Surrogate-model predictions

Q: What does ML-predicted r2SCAN+rVV10 give for the LaMg (111) [Pm$\bar{3}$m]/La$_{10}$Si$_8$O$_3$ (10$\bar{1}$0) [P6/mmm] interface?
A: The work of interfacial separation is 2 J/m^2.